* orthorhombic Fe<sub>7</sub>Co<sub>8</sub> (Cmmm, No. 65): ML-r2SCAN estimated bandgap energy 0.0 eV
* GaAs covered by a-Y<sub>0.9</sub>La<sub>0.1</sub>O<sub>1.29</sub>N<sub>0.14</sub>: ML-r²SCAN with hybrid band edges (remark: a learned potential made the glass; this method failed a lab check) conduction band offset (Y<sub>0.9</sub>La<sub>0.1</sub>O<sub>1.29</sub>N<sub>0.14</sub> relative to GaAs) 1.6 eV